Q: What does ML-HSE06 give for hexagonal BeRb<sub>6</sub>Te<sub>4</sub> (10-10) (P6<sub>3</sub>mc) (from the bulk band edges)?
A: The ionization energy is 3.23 eV.

Q: What does ML-HSE06 give for the (100) surface of Ca2Fe2SiO7 (P21) (from the bulk band edges)?
A: The ionization energy is 5.94 eV.